RaScTa3O8 (space group Pbcn) was studied in ML-r2SCAN, quasi-harmonic to first order, where its r²SCAN orientation-averaged coefficient of linear thermal expansion at 300 K equals 5.3 ×10⁻⁶ K⁻¹.